Surrogate-model predictions

La on Mo's site next to Nb on Mo's site in bulk 2H-MoS2 was studied in ML-HSE06, where its association energy for La_Mo(0) + Nb_Mo(-1) → La_Mo–Nb_Mo(-1) equals 0.12 eV.

The Be_W-V_W pair in bulk 2H-WS2 was studied in ML-estimated HSE06 (remark: shallow levels aren't counted), where its position of the -1/-2 level above the VBM equals 0.67 eV.

Within ML-estimated HSE06, Cd on the Si sublattice and an empty Zr lattice site side by side in zircon, ZrSiO4 is found to have a neutral complex dissociation energy of 2.46 eV.

Within estimated HSE06, the nearest-neighbour pair of Mg at a site normally held by Si and H at an interstitial site in diamond cubic Si (space group Fd-3m) is found to have an energy released by the reaction Mg_Si(0) + H_i(+1) → Mg_Si–H_i(+1) of 1.27 eV.